Estimates, from a fitted model

For each compound: ML-estimated Debye temperature Θ_D [K]; ML-estimated atomic volume [Å³/atom]
BaIr2As2: 240 21.0
NbCuSi: 470 14.14
YTmBi (No. 229): 210 28.4
EuAgTe2: 160 29.3
InAu2: 160 18.60
Rh15Hf2S15 (No. 221): 330 15.63
Ba4H4PtN4O2 (No. 15): 230 15.91
TbB2Pt2C: 350 12.79
CdAg2Br4: 110 28.4
La6Y4Al43 (No. 193): 410 20.1
Nb0.83Zr0.17: 250 18.90
CuP2Te3.94S0.06: 160 27.6
BaMn0.93Si0.2Ge1.8 (No. 129): 250 23.8
NiH4C5N3O: 330 11.41
O7Nb3: 430 14.07
Ag2Ga: 240 16.64